Machine-learning estimates, not calculations

Formula; Symmetry; System; Method; Remark; Result
m-hafnium oxide; -; Se_O-Al_Hf; ML-estimated HSE06 hybrid DFT; -; E_b for Fermi level at the host's own trapped hole's level (energy cost of separating the pair) 3.05 eV
corundum alumina; R-3c, #167; diffusion of interstitial Br, +3 charge state; surrogate HSE06 hybrid DFT; -; migration barrier 2.71 eV
4H-silicon carbide; P63mc, #186; V_C-mediated H_C diffusion, +1 charge state; ML-predicted HSE06 hybrid DFT; -; migration barrier 2.76 eV
InP; F-43m; Ru migration by the interstitial mechanism, zinc-blende, charge +2; estimated r2SCAN meta-GGA; -; migration barrier 1.28 eV
wurtzite GaN; P63mc; vacancy of N next to interstitial C; ML-predicted HSE06 hybrid DFT; -; E_b for neutral defects (energy cost of separating the pair) 2.8 eV
monoclinic ZrO2; P21/c; F on O's site next to interstitial Cr; ML-predicted HSE06 hybrid DFT; -; E_b for F_O (q = +1) + Cr_i (q = -1) ⇌ (F_O-Cr_i) (q = 0) (energy cost of separating the pair) 0.39 eV
alpha-quartz silica; P3221, #154; Sb_Si-N_O; ML-estimated HSE06 hybrid DFT; shallow levels aren't counted; trap level E_t − E_v (0/2-) 6.3 eV
silicon-I; -; Fe_i-Ba_Si; ML-HSE06 hybrid DFT; -; E_b for Ba_Si (q = 0) + Fe_i (q = 0) ⇌ (Ba_Si-Fe_i) (q = 0) (energy cost of separating the pair) 1.13 eV
HZO; Pc, #7; Si_Zr-S_O, compositionally ordered alloy; estimated HSE06 hybrid DFT; -; E_b for S_O (q = 0) + Si_Zr (q = 0) ⇌ (S_O-Si_Zr) (q = 0) (energy cost of separating the pair) 1.6 eV
C-type yttrium oxide; -; P_Y-N_O; surrogate HSE06 hybrid DFT; -; E_b for N_O (q = +2) + P_Y (q = +2) ⇌ (N_O-P_Y) (q = +4) (energy cost of separating the pair) 0.57 eV
beta-gallium oxide; C2/m, #12; Ta_Ga-Ta_Ga; ML-estimated HSE06 hybrid DFT; -; E_b for Ta_Ga (q = +2) + Ta_Ga (q = +2) ⇌ (Ta_Ga-Ta_Ga) (q = +4) (energy cost of separating the pair) -1.28 eV
beta-Si3N4; P63/m; Al on Si's site next to Be on Si's site; estimated HSE06 hybrid DFT; shallow levels aren't counted; trap level E_t − E_v (+/0) 0.08 eV
c-indium oxide; -; Na_i-C_i; ML-predicted HSE06 hybrid DFT; shallow levels aren't counted; trap depth E_c − E_t (3+/+) 0.59 eV
wurtzite zinc oxide; -; Nb_Zn-Hf_Zn; estimated HSE06 hybrid DFT; shallow levels aren't counted; trap level E_t − E_v (5+/4+) 0.95 eV
A-lanthanum oxide; -; V_La-Sn_La; ML-predicted HSE06 hybrid DFT; -; E_b for Sn_La (q = -3) + V_La (q = -3) ⇌ (Sn_La-V_La) (q = -6) (energy cost of separating the pair) -0.8 eV
cubic boron nitride; -; F_i-Mo_B; surrogate HSE06 hybrid DFT; shallow levels aren't counted; trap level E_t − E_v (-/2-) 5.64 eV